ML-r2SCAN+rVV10 predicts that Mg₅Pd₅Sb (Pmm2) has a formation energy of -0.62 eV/atom.
ML-r2SCAN with HSE06 band edges predicts that Al incorporated on the Mg sublattice (Al_{Mg}) in 1:2 ordered perovskite barium magnesium niobate (remark: further charges may be stable) has a (0/+1) CTL above the VBM of 4.05 eV.
ML-r2SCAN+rVV10 gives the (010) surface of PaO(AlO₃) (Amm2) an ionization potential (IP) of 7.28 eV.
ML-r2SCAN predicts that a Nb₃Au₂ contact to ZnO(0001̄) has an interfacial energy σ of -0.83 J/m2.
ML-r2SCAN predicts that YAgSe₂ (P2₁2₁2₁) has a shear modulus of 23.6 GPa.
ML-r2SCAN predicts that lanthanum cobaltite (LaCoO₃) (Pnma) (remark: without LO-TO splitting) has a highest phonon wavenumber at q = 0 (without LO–TO splitting) of 648 cm⁻¹.
ML-r2SCAN+rVV10 with HSE06 band edges predicts that ThP(100) deposited on ZnTiO₃(0001) (remark: this method failed a lab check) has a Schottky barrier height for electrons of 0.58 eV.
ML-HSE06 gives YScB2O6 (P-1) a high-frequency dielectric constant of 3.25.
ML-r2SCAN gives Ru₂PtGa₃ (Cmmm) a shear modulus of 97 GPa.
ML-r2SCAN+D4 predicts that CaMgRh2O5 (P2/m) has an estimated band gap of 1.29 eV.
ML-r2SCAN predicts that a dilute Pd impurity in molybdenum (Mo) has a solution energy E_sol (elemental solute reference) of 0.95 eV.
ML-r2SCAN+rVV10 with HSE06 band edges gives Te incorporated on the Br sublattice (Te_{Br}) in CsNb₄Br₁₁ (Pmma) (remark: further charges may be stable) a (-1/0) CTL above the VBM of 0.89 eV.
ML-PBEsol predicts that Nb₂TcC₂ (C2/m) has an estimated band gap of 0.00 eV.
ML-r2SCAN gives a-SiO₂/a-HfO₂ (oxide layer: 75% Nd + 25% Ga) (remark: a learned potential made the glass; this method failed a lab check; the HfO2 is largely crystalline) a gate threshold voltage shift of -0.461 V.
ML-r2SCAN with hybrid band edges gives a-AlO₁.₀₉N₀.₂₇ on top of SiGe₃ (remark: a learned potential made the glass; this method failed a lab check) a CBO (Al₁O₁.₀₉N₀.₂₇ relative to SiGe₃) of 2.06 eV.
an ML model of a dielectric-dependent hybrid + SOC predicts that β-In0.5Ga1.5O3/β-Al0.75In0.5Ga0.75O3 on β-Ga2O3(010) (remark: this method failed a lab check) has a CBO (β-Al₀.₇₅In₀.₅Ga₀.₇₅O₃ relative to β-In₀.₅Ga₁.₅O₃) of 0.47 eV.
ML-r2SCANh predicts that CdNb₆O₁₆ (Cm) has a high-frequency dielectric constant of 5.11.
ML-r2SCAN+rVV10, quasi-harmonic to first order predicts that InSc₂N₃ (Cc) has an αV/3 at 300 K (r2SCAN) of 4.1 ppm/°C.
ML-r2SCAN+rVV10 with HSE06 band edges predicts that Al₃Sc(111)/TiO2-ended SrTiO₃(001) has a Schottky barrier height for electrons of 0.06 eV.
ML-r2SCAN+rVV10 predicts that Sn₄H₅O₄NS (P1̄) has an effective mass of holes of 1.56 m_0.
ML-r2SCAN+rVV10 gives the (101̄0) surface of tungsten sulfoselenide (WSeS) (P31c) a γ_surf of 1.65 J/m2.
ML-r2SCAN+rVV10 predicts that Ag2HgGeS2Se2 (C2) has a formation energy of -0.24 eV/atom.
ML-r2SCAN predicts that a Hf₂CoSi₂(221) slab (P4/mbm) has a vacuum work function of 4.16 eV.
ML-r2SCAN with HSE06 band edges predicts that a VRh₃ contact to AlN(0001) (remark: this method failed a lab check) has a Schottky barrier height for electrons of 3.31 eV.